Machine-learning estimates for materials that may not exist (not simulated directly):

Compound, Theory, Remark, Electron barrier from the first layer into the second [eV]
MgS0.3125Te0.6875/Zn0.4375Mg0.5625Se heterojunction on a (001) Cd0.3125Mg0.6875Se0.5Te0.5 substrate, ML-HSE06 with spin–orbit coupling, this method failed a lab check, -0.62
aluminum arsenide/Al0.75In0.25Sb heterojunction on a (001) GaAs substrate, ML-HSE06 with spin–orbit coupling, this method failed a lab check, -0.15
In0.625Al0.25Ga0.125As/In0.8125Al0.0625Ga0.125As heterojunction on a (001) InP substrate, ML-HSE06 with spin–orbit coupling, this method failed a lab check, -0.27
In0.1875Ga0.8125As/In0.5625Al0.4375As heterojunction on a (001) In0.5Al0.5As substrate, ML-HSE06 with spin–orbit coupling, this method failed a lab check, 0.34